Estimates, from a fitted model

Each compound, then its ML-estimated atomic volume [Å³]
Na2B12Mo8I12O17 = 21
Al3Tb2Mo4Sb3 = 19.2
Ca2ZnCrSe6 = 24
B3O10Sr4Y = 13.6
As3LuMn4O12 = 12.9
Ge2P = 21
CaNiSi1.88Sb0.12 (Cmcm, #63) = 17.3
Cs3CaBiAs4O14 (P212121) = 18.0